formula  theory  remark  threshold-voltage change (ΔV<sub>TH</sub>) [V]
amorphous SiO<sub>2</sub>–HfO<sub>2</sub> dielectric stack incorporating a layer of B–Ra–O with cation fractions of 50% B and 50% Ra  ML-DFT-r2SCAN  a learned potential made the glass; this method failed a lab check; the HfO2 is largely crystalline  -0.931
amorphous SiO<sub>2</sub>–HfO<sub>2</sub> dielectric stack incorporating a layer of Li–Ge–O with cation fractions of 75% Li and 25% Ge  ML-DFT-r2SCAN  a learned potential made the glass; this method failed a lab check; the HfO2 is largely crystalline  -0.713